According to ML-r2SCAN+rVV10, LiTlLaTe4 (P4/nmm) has a vibrational free energy (1000 K) of -540 meV/atom.
At the ML-DFT (r2SCAN) level, orthorhombic AlGe₉N₁₃ (Cmcm) shows a vibrational free energy (1000 K) of -138 meV/atom.
At the ML-DFT (r2SCAN) level, tetragonal Cr₁₀Ga₃Ge₂Pd₆ (I4mm) shows a vibrational free energy (1000 K) of -385 meV/atom.
At the ML-r2SCAN+U+rVV10 level, MoF4 (P42/mnm) shows a vibrational free energy (1000 K) of -274 meV/atom.